Task: estimate the ML-r2SCAN+rVV10 result for a (01-15) slab of Ra2Sm2Te3 (R-3m).
Answer: surface energy 0.48 J/m2

Q: What does ML-r2SCAN+rVV10 give for C8H10Br2MnN4O2 (C2/c)?
A: The ΔEf is -0.34 eV per atom.

Q: What does ML-r2SCAN+rVV10 give for PdBi4 (I4/m)?
A: The B0 is 56 GPa.

Task: estimate the ML-HSE06+SOC result for the Al0.4375Ga0.5625As0.5625P0.4375–AlAs0.9375P0.0625 heterointerface, coherently strained to (001)-oriented AlP0.8125Sb0.1875 (remark: this method failed a lab check).
Answer: Ev(first layer) - Ev(second layer) 0.13 eV

Task: estimate the ML model of a dielectric-dependent hybrid+SOC result for the BaTiO3–BaZr0.25Ti0.75O3 heterointerface, coherently strained to (001)-oriented BaHf0.25Sn0.75O3 (remark: this method failed a lab check).
Answer: Ev(first layer) - Ev(second layer) 0.26 eV

Task: estimate the ML-DFT-HSE06 result for Y2ZrRuN2O12 (Imm2).
Answer: estimated bandgap energy 2.54 eV

Task: estimate the ML-DFT-r2SCAN result for a dilute Hf impurity in fcc Cu.
Answer: impurity solution energy relative to its pure element 0.60 eV

Task: estimate the ML-DFT-r2SCAN result for the calcium–cadmium anti-site defect pair in Ca2Cd2H10C6O7 (P-1) (charge: 0).
Answer: formation energy of a pair of neighbouring anti-site defects 0.78 eV

Task: estimate the ML-HSE06+SOC result for the GaAs–Al0.625Ga0.375P heterointerface, coherently strained to (001)-oriented InP (remark: this method failed a lab check).
Answer: Ev(first layer) - Ev(second layer) 0.56 eV

Q: What does ML-DFT-r2SCAN give for La2YCoSn (P4/mmm)?
A: The rigidity modulus is 32.7 GPa.

Task: estimate the ML-DFT-r2SCAN result for Ti5MoMn6 (Cmmm).
Answer: intraband plasma frequency 4.61 eV

Task: estimate the ML-r2SCAN+D3 result for Ge18Sb15S67 glass (at.%) (remark: a learned potential made the glass).
Answer: estimated E_gap (excl. tail states) 2.22 eV

Q: What does ML-HSE06 on a learned potential's paths give for Ag vacancy migration in AlGaAg2Se4 (I-42d) (ion charge: 1, path: the easiest)?
A: The migration energy is 0.45 eV.

Task: estimate the ML-DFT-r2SCAN result for a (100) slab of NaAg3CeS4 (P-43m).
Answer: E_vac − E_VBM 4.71 eV

Q: What does ML-r2SCAN+U give for a (101) slab of Ac3Al3Mo2O12 (I-42d)?
A: The E_vac − E_VBM is 3.87 eV.

Task: estimate the ML model of a learned potential result for amorphous Si89Al11 oxynitride with 20% N.
Answer: density (d) 2.45 g/cm3